Q: What does ML-r²SCAN give for the (100) surface of Ag9Al27BiAs17Se18 [Pmm2]?
A: The VBM depth below vacuum is 5.18 eV.

Task: estimate the ML-r2SCAN+rVV10 result for the (0001) surface of LiNbN2 [R-3m].
Answer: VBM depth below vacuum 3.39 eV

Task: estimate the ML-r2SCAN+rVV10 result for a (011) slab of Sn2As2O6 [P2_1/c, #14].
Answer: VBM depth below vacuum 5.68 eV

Task: estimate the ML-r²SCAN result for a (110) slab of niobium(V) oxide [Cmmm, #65].
Answer: VBM depth below vacuum 6.91 eV

Task: estimate the ML-r²SCAN result for a (110) slab of yttrium gallium sulfide Y5GaS9 [P-1, #2].
Answer: VBM depth below vacuum 6.02 eV

Q: What does ML-r²SCAN give for a (10-12) slab of SrIn2AsP [P6_3mc, #186]?
A: The VBM depth below vacuum is 3.83 eV.

Q: What does ML-r2SCAN+rVV10 give for a (010) slab of Pr2SnBi6Se12S [P2_1/m, #11] (remark: 4f levels left out)?
A: The VBM depth below vacuum is 5.23 eV.

Q: What does ML-r²SCAN give for a (001) slab of scheelite gadolinium arsenate?
A: The VBM depth below vacuum is 7.60 eV.

Q: What does ML-r²SCAN give for a (001) slab of lanthanum lutetium oxide La4Lu2O9 [C2/m, #12]?
A: The VBM depth below vacuum is 5.30 eV.

Q: What does ML-r²SCAN give for a (100) slab of Zr2O(AsO4)2 [Cmce, #64]?
A: The VBM depth below vacuum is 7.91 eV.

Task: estimate the ML-r²SCAN result for a (001) slab of LaSeO [Pnma, #62].
Answer: VBM depth below vacuum 5.20 eV

Task: estimate the ML-r²SCAN result for a (110) slab of barium tin arsenide Ba5Sn2As6 [Pbam, #55].
Answer: VBM depth below vacuum 2.18 eV

Task: estimate the ML-r²SCAN result for a (11-20) slab of cadmium beryllium oxide CdBe4O5 [P3m1, #156].
Answer: VBM depth below vacuum 5.55 eV

Task: estimate the ML-r2SCAN+rVV10 result for a (0001) slab of lanthanum sesquisulfide [R-3c, #167].
Answer: VBM depth below vacuum 6.79 eV

Task: estimate the ML-r²SCAN result for a (10-10) slab of stillwellite-type BaBAsO5.
Answer: VBM depth below vacuum 7.10 eV

Task: estimate the ML-r²SCAN result for the (10-10) surface of Ba3MgTa2O9 [P-3m1].
Answer: VBM depth below vacuum 5.21 eV

Task: estimate the ML-r²SCAN result for the (100) surface of Sc2GeO5 [P21].
Answer: VBM depth below vacuum 6.66 eV

Task: estimate the ML-r²SCAN result for a (001) slab of cesium lithium sulfide CsLiS [Cmce, #64].
Answer: VBM depth below vacuum 2.59 eV

Q: What does ML-r2SCAN+rVV10 give for a (010) slab of barium gallium fluoride BaGaF5 [P2_12_12_1, #19]?
A: The VBM depth below vacuum is 8.82 eV.

Task: estimate the ML-r2SCAN+U result for a (001) slab of bismuth manganese aluminum oxide BiMnAlO5 [Pbam, #55].
Answer: VBM depth below vacuum 5.26 eV

Task: estimate the ML-r2SCAN+rVV10 result for a (10-17) slab of barium hexafluoroplumbate [R-3m, #166].
Answer: VBM depth below vacuum 9.32 eV

Task: estimate the ML-r2SCAN+rVV10 result for the (21-30) surface of Ga4Te3Se [P63/mmc].
Answer: VBM depth below vacuum 5.19 eV

Q: What does ML-r²SCAN give for the (010) surface of Cu2MoSe4 [Pnma]?
A: The VBM depth below vacuum is 5.35 eV.

Task: estimate the ML-r2SCAN+rVV10 result for a (130) slab of calcium niobium oxynitride [Pmc2_1, #26].
Answer: VBM depth below vacuum 5.33 eV

Q: What does ML-r²SCAN give for a (100) slab of CsB3Se5 [P2_1/c, #14]?
A: The VBM depth below vacuum is 4.73 eV.

Q: What does ML-r²SCAN give for a (110) slab of strontium magnesium oxide Sr4MgO5 [I4, #79]?
A: The VBM depth below vacuum is 3.70 eV.

Q: What does ML-r²SCAN give for a (001) slab of scandium tantalate [P2/c, #13]?
A: The VBM depth below vacuum is 7.11 eV.

Q: What does ML-r²SCAN give for a (001) slab of rubidium uranate [I4/mmm, #139]?
A: The VBM depth below vacuum is 3.76 eV.

Q: What does ML-r²SCAN give for a (010) slab of Cu2AsPO7 [Cm, #8]?
A: The VBM depth below vacuum is 7.31 eV.

Task: estimate the ML-r²SCAN result for a (10-11) slab of MgSn(CO3)2 [R-3, #148].
Answer: VBM depth below vacuum 6.20 eV

Q: What does ML-r2SCAN+rVV10 give for a (0001) slab of platinum disulfide [P-3m1, #164]?
A: The VBM depth below vacuum is 5.92 eV.

Q: What does ML-r²SCAN give for a (100) slab of calcium tantalum oxide Ca3Ta2O8 [Fddd, #70]?
A: The VBM depth below vacuum is 5.86 eV.